formula; symmetry; case; functional; result
(010)-oriented VTi2N2 surface; Immm, #71; -; ML-BEEF-vdW, on RPBE's structures; E_ads(O) from BEEF-vdW -2.4 eV
(110)-oriented HgGeN2 surface; I-42d, #122; -; ML-RPBE; RPBE-calculated hydrogen adsorption energy ΔE_H* -0.9 eV
Y2PtSn6; Cmmm; (001) surface; an ML model of the study of adsorption in HSE06+D4 (starting from r2SCAN's structures); H adsorption energy (HSE06+D4) -0.2 eV
(10-10)-oriented Ag3Mg6Sr2 surface; P-62m, #189; -; an ML model of the study of adsorption in HSE06 (starting from r2SCAN's structures); O adsorption energy (HSE06) -2.0 eV
(010)-oriented W5Ta5Zr surface; C2/m, #12; -; an ML model of the study of adsorption in HSE06 (starting from r2SCAN's structures); S adsorption energy (HSE06) -3.6 eV
NaAuHfO3; Pmma; (110) surface; ML-RPBE; RPBE-calculated hydrogen adsorption energy ΔE_H* 0.3 eV
(131)-oriented Au12Rh8Mn5 surface; Cmm2, #35; -; ML-RPBE; RPBE-calculated carbon adsorption energy ΔE_C* 2.3 eV
Mg8Fe2B5; P63mc; (20-23) surface; ML-RPBE; E_ads of OH (RPBE) -1.8 eV
(112)-oriented FeNb5 surface; P4/mmm, #123; -; an ML model of the study of adsorption in HSE06 (starting from r2SCAN's structures); O adsorption energy (HSE06) -2.5 eV
(0001)-oriented tungsten monoboride surface; P-6m2, #187; -; ML-DFT-r2SCAN; sulfur adsorption energy calculated with the r²SCAN functional -3.1 eV
(001)-oriented Al2Re2La2C surface; C2/m, #12; -; ML-RPBE; E_ads of OH (RPBE) -1.5 eV
(001)-oriented Pb3Pd12Hf surface; P4/mmm, #123; -; ML-DFT-r2SCAN; oxygen adsorption energy calculated with the r²SCAN functional 1.1 eV